# Approximate values from a learned model for real and hypothetical materials (not calculations)

With ML-r²SCAN+rVV10, we obtain for La$_{2}$Si$_{2}$O$_{7}$(001) on Ba$_{3}$In$_{2}$O$_{6}$(001) (remark: this method failed a lab check) an interface separation energy of 1.0 J/m^2.

Calculations on Ta$_{2}$AlC(0001) on BaS$_{3}$(100), lattice match 2 with ML-r²SCAN+rVV10 (remark: this method failed a lab check) yield an interface separation energy of 3.9 J/m^2.

Calculations on I4/mmm Pt2Si(100) on R-3m NaRhO2(10-14) with ML-r²SCAN+rVV10 (remark: this method failed a lab check) yield an interface separation energy of 1.8 J/m^2.

Calculations on P63/m Si3N4(0001) on Fm-3m Li2Se(111) with ML-r²SCAN+rVV10 (remark: this method failed a lab check) yield an interface separation energy of 1.6 J/m^2.

Calculations on Pnma TiSi(001) on P63/mmc Cd(0001) with ML-r²SCAN+rVV10 (remark: this method failed a lab check) yield an interface separation energy of 1.5 J/m^2.

With ML-r²SCAN+rVV10, we obtain for ZnAl$_{2}$O$_{4}$(100) on Cu(111) (remark: this method failed a lab check) an interface separation energy of 1.9 J/m^2.

Calculations on Cs2PtCl6(111) deposited on YB4(001) with ML-r²SCAN+rVV10 (remark: this method failed a lab check) yield an interface separation energy of 1.7 J/m^2.

Calculations on ZrNi$_{3}$(0001) on Bi$_{2}$GeO$_{5}$(100) with ML-r²SCAN+rVV10 (remark: this method failed a lab check) yield an interface separation energy of 2.7 J/m^2.

Calculations on ThOTe(001) on CaO(100) with ML-r²SCAN+rVV10 (remark: this method failed a lab check) yield an interface separation energy of 0.4 J/m^2.

Calculations on NbFeSb(110) on Bi$_{2}$Se$_{3}$(0001) with ML-r²SCAN+rVV10 (remark: this method failed a lab check) yield an interface separation energy of 1.5 J/m^2.

Calculations on NbB$_{2}$(11$\bar{2}$0) on Sr$_{2}$Ru$_{3}$O$_{10}$(10$\bar{1}$) with ML-r²SCAN+rVV10 (remark: this method failed a lab check) yield an interface separation energy of 4.0 J/m^2.

Calculations on ErMg(110) on CuAu(101) with ML-r²SCAN+rVV10 (remark: this method failed a lab check) yield an interface separation energy of 3.0 J/m^2.